These calculated values have been blurred a little, so none is exact

Compound; Symmetry; Case; Functional; Remark; Result
3C-silicon carbide; -; Va_Si–Va_Si; approximate HSE06 hybrid DFT; "v_Si–v_Si(-2) can rearrange into a lower defect; v_Si can rearrange into a lower defect"; Eb (positive = bound) for Va_Si′ + Va_Si′ ⇌ (Va_Si-Va_Si)′′ -0.72 eV
alpha-alumina; -; Ge_Al–O_i; approximate HSE06 hybrid DFT; -; Eb (positive = bound) for neutral defects 1.7 eV
monoclinic hafnium oxide; -; S_O–F_i; approximate HSE06 hybrid DFT; "S_O–F_i can rearrange into a lower defect; the host may rearrange around F_i(0); F_i can rearrange into a lower defect"; Eb (positive = bound) for S_O^{••} + F_i^{×} ⇌ (S_O-F_i)^{••} 2.47 eV
HZO; Pc; Sc_Hf–Sr_Hf, ordered alloy structure; approximate HSE06 hybrid DFT; "the host may rearrange around Sc_Hf–Sr_Hf(+1); the host may rearrange around Sr_Hf(+1)"; Eb (positive = bound) for Sc_Hf^{×} + Sr_Hf^{•} ⇌ (Sc_Hf-Sr_Hf)^{•} 1.08 eV
zinc oxide; -; H_i–H_i; approximate HSE06 hybrid DFT; -; Eb (positive = bound) for neutral defects -0.06 eV
IGZO; P2/m; Li_Zn–Si_Ga, ordered alloy structure; approximate HSE06 hybrid DFT; -; Eb (positive = bound) for neutral defects 2.06 eV
tetragonal strontium titanate; I4/mcm; Nb_Ti–Va_Ti; approximate HSE06 hybrid DFT; "sensitive to the host's soft mode; the perfect host can distort, which the reference lacks; Nb_Ti–v_Ti can rearrange into a lower defect; v_Ti can rearrange into a lower defect"; Eb (positive = bound) for Fermi energy at mid-gap -0.05 eV
β-silicon nitride; -; Hf_Si–Si_N; approximate HSE06 hybrid DFT; -; Eb (positive = bound) for Hf_Si^{×} + Si_N^{•} ⇌ (Hf_Si-Si_N)^{•} 0.09 eV
silicon; -; Ge_Si–Va_Si; approximate HSE06 hybrid DFT; -; Eb (positive = bound) for Ge_Si^{×} + Va_Si′ ⇌ (Ge_Si-Va_Si)′ 0.18 eV
rutile TiO2; P42/mnm; Nb on Ti's site next to interstitial H; approximate HSE06 hybrid DFT; sensitive to the host's soft mode; Eb (positive = bound) for Nb_Ti^{×} + H_i^{×} ⇌ (Nb_Ti-H_i)^{×} -0.02 eV
c-indium oxide; -; N_O–Ti_In; approximate HSE06 hybrid DFT; -; Eb (positive = bound) for neutral defects 0.87 eV
alpha-quartz silica; -; B_Si–Cu_i; approximate HSE06 hybrid DFT; -; Eb (positive = bound) for B_Si^{×} + Cu_i^{•} ⇌ (B_Si-Cu_i)^{•} 2.22 eV
cuprous oxide; Pn-3m; Va_Cu–Va_Cu; approximate HSE06 hybrid DFT; -; Eb (positive = bound) for Va_Cu′ + Va_Cu′ ⇌ (Va_Cu-Va_Cu)′′ -0.86 eV
hafnium silicate; I41/amd; Va_O–Va_O; approximate HSE06 hybrid DFT; -; Eb (positive = bound) for Va_O^{×} + Va_O^{×} ⇌ (Va_O-Va_O)^{×} -0.02 eV
aluminum nitride; -; C_N–S_N; approximate HSE06 hybrid DFT; -; Eb (positive = bound) for C_N^{×} + S_N^{•} ⇌ (C_N-S_N)^{•} 0.18 eV
carbon; Fd-3m; Al_C–N_C; approximate HSE06 hybrid DFT; -; Eb (positive = bound) for Al_C′ + N_C^{•} ⇌ (Al_C-N_C)^{×} 3.14 eV
gallium arsenide; -; N_As–Si_As; approximate HSE06 hybrid DFT; -; Eb (positive = bound) for N_As^{×} + Si_As′ ⇌ (N_As-Si_As)′ -0.19 eV
monoclinic gallium oxide; -; Zn_Ga–Va_Ga; approximate HSE06 hybrid DFT; "Zn_Ga–v_Ga(+1) can rearrange into a lower defect; the host may rearrange around Zn_Ga–v_Ga(+1); Zn_Ga–v_Ga can rearrange into a lower defect; v_Ga(+1) can rearrange into a lower defect; the host may rearrange around v_Ga(+1); v_Ga can rearrange into a lower defect"; Eb (positive = bound) for Zn_Ga^{×} + Va_Ga^{•} ⇌ (Zn_Ga-Va_Ga)^{•} 0.98 eV
gallium nitride; -; Be_Ga–P_N; approximate HSE06 hybrid DFT; Be_Ga–P_N can rearrange into a lower defect; Eb (positive = bound) for Be_Ga^{×} + P_N^{×} ⇌ (Be_Ga-P_N)^{×} 1.23 eV
2H-molybdenum disulfide; P63/mmc; Cl_S–Va_Mo; approximate HSE06 hybrid DFT; -; Eb (positive = bound) for Cl_S^{•} + Va_Mo′′ ⇌ (Cl_S-Va_Mo)′ 1.67 eV
cubic scandium oxide; Ia-3; Al_Sc–Va_Sc; approximate HSE06 hybrid DFT; -; Eb (positive = bound) for Al_Sc^{×} + Va_Sc′′′ ⇌ (Al_Sc-Va_Sc)′′′ 0.35 eV
gallium phosphide; -; Mg_Ga–Te_P; approximate HSE06 hybrid DFT; -; Eb (positive = bound) for Mg_Ga′ + Te_P^{•} ⇌ (Mg_Ga-Te_P)^{×} 0.52 eV
2H-tungsten diselenide; -; Cl_Se–Ta_W; approximate HSE06 hybrid DFT; -; Eb (positive = bound) for Fermi energy at the valence band edge 1.1 eV
ZrSiO4; I41/amd; Al on Si's site next to Y on Zr's site; approximate HSE06 hybrid DFT; the host may rearrange around Al_Si–Y_Zr(+1); Eb (positive = bound) for Al_Si^{•} + Y_Zr^{×} ⇌ (Al_Si-Y_Zr)^{•} 0.13 eV
cubic yttrium oxide; -; Ge_Y–Va_Y; approximate HSE06 hybrid DFT; Ge_Y–v_Y(-4) may not be converged; Eb (positive = bound) for Ge_Y′ + Va_Y′′′ ⇌ (Ge_Y-Va_Y)′′′′ -0.3 eV
monoclinic zirconia; P21/c; Ga_Zr–Sc_Zr; approximate HSE06 hybrid DFT; the host may rearrange around Ga_Zr–Sc_Zr(0); Eb (positive = bound) for Ga_Zr^{×} + Sc_Zr^{×} ⇌ (Ga_Zr-Sc_Zr)^{×} 2.24 eV
magnesium oxide; -; H_i–H_i; approximate HSE06 hybrid DFT; -; Eb (positive = bound) for H_i′ + H_i^{•} ⇌ (H_i-H_i)^{×} 2.57 eV
zinc-blende AlAs; F-43m; Si on Al's site next to a vacancy of As; approximate HSE06 hybrid DFT; Si_Al–v_As can rearrange into a lower defect; Eb (positive = bound) for Si_Al^{•} + Va_As′ ⇌ (Si_Al-Va_As)^{×} 0.45 eV
hexagonal boron nitride; -; C_B–O_N; approximate HSE06 hybrid DFT; -; Eb (positive = bound) for C_B^{•} + O_N^{•} ⇌ (C_B-O_N)^{••} -2.45 eV
CaF2; Fm-3m; Y on Ca's site next to a vacancy of F; approximate HSE06 hybrid DFT; -; Eb (positive = bound) for Y_Ca^{×} + Va_F′ ⇌ (Y_Ca-Va_F)′ 1.12 eV